Estimated by a model fitted to DFT

| Compound | Functional | Work of separation [J m⁻²] |
|---|---|---|
| P6/mmm HfB2(10-11) on Im-3m Mo(111) | ML-estimated r²SCAN+rVV10 | 4 |